These calculated values have been blurred a little, so none is exact.

The approximate r²SCAN+rVV10 with HSE06 band edges value of the valence band step from Ga2Te5 to AgInTe2 for I-42d AgInTe2(001) on I4/m Ga2Te5(101) is 0.4 eV.
Note on WSe2 (0001) (P63/mmc) grown on As2Se3 (010) (P21/c): valence band step from As2Se3 to WSe2 with approximate r²SCAN+rVV10 with HSE06 band edges is 0.85 eV.
According to approximate r²SCAN+rVV10 with HSE06 band edges, the valence band step from Ca4As2O to Sr4P2O for Sr4P2O (101) (I4/mmm) grown on Ca4As2O (001) (I4/mmm) equals -0.25 eV.
For the valence band step from SmSF to KNO3 of KNO3 (11-20) (R3m) grown on SmSF (001) (P4/nmm) (remark: 4f levels left out), approximate r²SCAN+rVV10 with HSE06 band edges yields -1.6 eV.
Estimated valence band step from GaGeTe to Ba4Ta2O9 for P63/m Ba4Ta2O9(0001) on R-3m GaGeTe(0001) (approximate r²SCAN+rVV10 with HSE06 band edges): about -0.6 eV.
With the approximate r²SCAN+rVV10 with HSE06 band edges functional, the valence band step from Ga2Te5 to RbDyS2 for RbDyS2 (0001) (R-3m) grown on Ga2Te5 (100) (I4/m) (remark: 4f levels left out) works out to about 0.5 eV.
When R-3m CdCN2(01-12) on Fd-3m C(100) is treated with approximate r²SCAN+rVV10 with HSE06 band edges, the valence band step from C to CdCN2 is 0.21 eV.
For P-3m1 CaCd2As2(0001) on P63/mmc MoS2(0001), the approximate r²SCAN+rVV10 with HSE06 band edges valence band step from MoS2 to CaCd2As2 is about 1.11 eV.
If approximate r²SCAN+rVV10 with HSE06 band edges is used for Ba2ZnBi2 (010) (Ibam) grown on 4H SiC (11-20), the resulting valence band step from SiC to Ba2ZnBi2 is 2.08 eV.
For the valence band step from Ga2AsP to ScVO4 for I41/amd ScVO4(101) on P-4m2 Ga2AsP(001) [zincblende (100)], the approximate r²SCAN+rVV10 with HSE06 band edges value is -3.4 eV.
As for Sb2S3 (100) (Pnma) grown on ZrCoBi (110) (F-43m), the valence band step from ZrCoBi to Sb2S3 with approximate r²SCAN+rVV10 with HSE06 band edges comes out at about -0.38 eV.
For a system consisting of CdSnP2 (101) (I-42d) grown on SiC (110) (F-43m), the approximate r²SCAN+rVV10 with HSE06 band edges valence band step from SiC to CdSnP2 is about 1.23 eV.
Going by approximate r²SCAN+rVV10 with HSE06 band edges, the valence band step from GeO2 to SrCuAs for SrCuAs (10-10) (P63/mmc) grown on GeO2 (100) (P42/mnm) should be about 4.32 eV.
Q: What is the approximate r²SCAN+rVV10 with HSE06 band edges valence band step from BiVO4 to Ca2ZnN2 for Ca2ZnN2 (001) (I4/mmm) grown on BiVO4 (010) (Pbcn)? A: about 2.92 eV.
Modelling Pnma CaMnO3(010) on Cmcm Ca3VN3(100) with approximate r²SCAN+rVV10 with HSE06 band edges, one finds that the valence band step from Ca3VN3 to CaMnO3 is about -1.5 eV.
For Cu2CdGeS4 (110) (Pmn21) grown on BaS (100) (Fm-3m), the valence band step from BaS to Cu2CdGeS4 expected from approximate r²SCAN+rVV10 with HSE06 band edges is 0.80 eV.
As for SrTiO3 (100) (Pm-3m) grown on As2Te3 (100) (C2/m), the valence band step from As2Te3 to SrTiO3 with approximate r²SCAN+rVV10 with HSE06 band edges comes out at -1.76 eV.
